Estimated by a model fitted to DFT

wurtzite ZnO in P63mc, P on O's site next to interstitial Zn by ML-predicted HSE06 (remark: shallow levels aren't counted) => transition level for +3/+2 relative to the VBM 0.14 eV
wurtzite AlN, Ta on the Al site paired with interstitial Na by ML-estimated HSE06 => complex binding energy for total charge 0 1.37 eV
monoclinic ZrO2, complex of Y occupying one Zr site and a single W atom replacing Zr at nearest-neighbour separation by ML-estimated HSE06 (remark: shallow levels aren't counted) => (-1/-2) level measured from the valence band maximum 5.01 eV
α-quartz SiO2, C_i interstitial paired with an extra, interstitial sodium atom by surrogate HSE06 (remark: shallow levels aren't counted) => (0/-1) level measured from the valence band maximum 4.47 eV
HfZrO4 in Pc, first-neighbour pair formed by a single H interstitial and substitutional In on the Zr site, an ordered alloy by ML-HSE06 => binding energy associated with In_Zr(-1) + H_i(-1) → In_Zr–H_i(-2) 0.05 eV
4H-SiC, Sn(C) diffusing via V(C) in charge state +2 by ML-predicted HSE06 => diffusion barrier 6.89 eV
hexagonal La2O3, nearest-neighbor pair of an extra, interstitial hydrogen atom and silicon at a lanthanum site by ML-predicted HSE06 => complex binding energy for total charge -2 0.56 eV
bixbyite In2O3, Mo substituting for In in the first coordination shell of one Fe atom in place of a host In atom by ML-estimated HSE06 => binding energy (positive if they attract) (between neutral defects) 0.68 eV
wurtzite GaN, B_Ga-Cu_i complex by ML-estimated HSE06 (remark: shallow levels aren't counted) => position of the +1/-1 level above the VBM 2.97 eV
quartz-type GeO2, Fe at a Ge site paired with Mn substituting for Ge by ML-estimated HSE06 (remark: shallow levels aren't counted) => transition level for -1/-2 relative to the VBM 4.79 eV
β-Si3N4 in P63/m, Se on N's site next to a vacancy of N by ML-HSE06 (remark: shallow levels aren't counted) => transition level above valence band (+1/0) 2.11 eV
TiC, Nb_C with a neighbouring V_C, rock-salt by ML-estimated r2SCAN => migration barrier 4.91 eV
alpha-Ge, C-on-Ge substitution with the Ni_i defect as its nearest neighbour by surrogate HSE06 => complex binding energy for total charge 0 0.21 eV
monoclinic HfO2 in P21/c, one Se atom in place of a host O atom as a nearest neighbour of one Mg atom in place of a host Hf atom by ML-predicted HSE06 => stabilization energy of the pair in Mg_Hf(0) + Se_O(+6) → Mg_Hf–Se_O(+6) 3.39 eV
diamond cubic Si in Fd-3m, Te on Si's site next to interstitial Mn by ML-predicted HSE06 => complex binding energy for total charge +2 0.26 eV
sapphire (Al2O3), Be_Al-V_Al pair by ML-HSE06 (remark: shallow levels aren't counted) => +3/+2 level, VBM-referenced 0.02 eV